amorphous Ge36As14Si16S34 was studied in ML-r2SCAN+D3 (remark: a learned potential made the glass), where its formation energy equals -0.16 eV/atom. Within ML-r²SCAN, amorphous Si67Mg33 oxynitride with 10% N (remark: a learned potential made the glass) is found to have a formation energy of -2.70 eV/atom. Within ML-r2SCAN+D3, amorphous Ge27As17Se27Te29 (remark: a learned potential made the glass) is found to have a formation energy of -0.01 eV/atom. Within ML-r2SCAN+D3, amorphous Se-Ge-Si (44 at.% Ge and 3 at.% Si, balance Se) (remark: a learned potential made the glass) is found to have a formation energy of -0.16 eV/atom. Within ML-r²SCAN, amorphous silicon aluminum lanthanum oxide (Si0.7Al0.22La0.08O1.85) (remark: a learned potential made the glass) is found to have a formation energy of -3.02 eV/atom. amorphous Si-La-O (cation ratio Si:La = 77:23) was studied in ML-r²SCAN (remark: a learned potential made the glass), where its formation energy equals -3.10 eV/atom. Within ML-r²SCAN, amorphous Si-Sc-O (cation ratio Si:Sc = 84:16) (remark: a learned potential made the glass) is found to have a formation energy of -3.01 eV/atom. Within ML-r2SCAN+D3, amorphous Se-As-Sb-Ge (27 at.% As, 20 at.% Sb and 13 at.% Ge, balance Se) (remark: a learned potential made the glass) is found to have a formation energy of -0.05 eV/atom. Within ML-r²SCAN, amorphous As67Y33 oxynitride with 16% N (remark: a learned potential made the glass) is found to have a formation energy of -2.26 eV/atom. amorphous Se-Te-Ta (22 at.% Te and 12 at.% Ta, balance Se) was studied in ML-r2SCAN+D3 (remark: a learned potential made the glass), where its formation energy equals -0.16 eV/atom. amorphous Ta-Si-O (cation ratio Ta:Si = 78:22) was studied in ML-r²SCAN (remark: a learned potential made the glass), where its formation energy equals -2.89 eV/atom. Within ML-r2SCAN+D3, amorphous Se-As (11 at.% As, balance Se) (remark: a learned potential made the glass) is found to have a formation energy of 0.07 eV/atom.